Crystal & Symmetry & Theory & Photon energy at which the direct absorption coefficient reaches 10 μm⁻¹ [eV] \\
\hline
orthorhombic K₆H₄S & No. 63 & ML-r2SCAN+rVV10 shifted to the HSE06 gap & 4.2 \\
monoclinic CsYCd₅Te₃S₄ & No. 13 & ML-r2SCAN shifted to the HSE06 gap+SOC & 3.1 \\